Approximate values from a learned model for real and hypothetical materials

At the ML-r2SCAN level, RbHoO2 (space group R-3m) shows a shear modulus of 54 GPa. According to ML-r2SCAN+rVV10, the Zn-Y compound ZnY2 (space group P4_2/m) has a shear modulus of 26 GPa. According to ML-r2SCAN, the Nb-Ni-Bi-Pt compound NbNiBi4Pt (space group P6_3/mmc) has a shear modulus of 31 GPa. At the ML-LDA level, I4SbSc4Se (space group P2/m) shows a shear modulus of 16 GPa. At the ML-r2SCAN level, the Ta-Ca-Zn compound TaCa6Zn (space group P4/mmm) shows a shear modulus of 14 GPa. According to ML-r2SCAN, the La-Au-Zn compound LaAu6Zn6 (space group Immm) has a shear modulus of 27 GPa. At the ML-r2SCAN+rVV10 level, BaSc2Sr2Te6Y (space group R-3m) shows a shear modulus of 27 GPa. At the ML-r2SCAN+rVV10 level, Hg4STe3 (space group P2/c) shows a shear modulus of 11 GPa. According to ML-r2SCAN, the Mg-Ni-Pt compound Mg8Ni3Pt9 (space group I4/mmm) has a shear modulus of 63 GPa. At the ML-r2SCAN level, Zr2TaRh (space group P4/mmm) shows a shear modulus of 47 GPa. At the ML-r2SCAN level, the magnesium molybdenum boride MgMo2B4 (space group Immm) shows a shear modulus of 188 GPa. At the ML-r2SCAN level, O55S4Se6Ta10 (space group P2_1) shows a shear modulus of 34 GPa. At the ML-r2SCAN level, B3Cu8Na4PSe16 (space group P-1) shows a shear modulus of 14 GPa. According to ML-r2SCAN, MgNb4GaNi4Ge2 (space group P3m1) has a shear modulus of 85 GPa. According to ML-r2SCAN, AgIn2Ir6PtSn5 (space group C222) has a shear modulus of 60 GPa. At the ML-r2SCAN+rVV10 level, MoO7SbScTe (space group I4) shows a shear modulus of 37 GPa. At the ML-r2SCAN+rVV10 level, La3Th3PaO13 (space group R-3) shows a shear modulus of 76 GPa. At the ML-r2SCAN+rVV10 level, Ac9O5Sb5 (space group P4/n) shows a shear modulus of 33 GPa. According to ML-r2SCAN, the La-Rh-Ga compound La3RhGa (space group P2_1/m) has a shear modulus of 14 GPa. According to ML-r2SCAN, Bi2SiTe4 (space group R-3m) has a shear modulus of 17 GPa. At the ML-r2SCAN level, the zirconium bismuth sulfide Zr8Bi2S (space group C2/m) shows a shear modulus of 39 GPa. According to ML-r2SCAN, K3Na6GaB3O10 (space group Cm) has a shear modulus of 21 GPa. According to ML-r2SCAN, Ru5RhGa6 (space group Immm) has a shear modulus of 103 GPa. According to ML-r2SCAN+rVV10, CoPtTe4 (space group P2/m) has a shear modulus of 30 GPa.